| formula | functional | remark | work of separation [J/m2] |
|---|---|---|---|
| Cu(001) on YVO4(110) (zircon structure) | ML-r2SCAN+rVV10 | this method failed a lab check | 0.84 |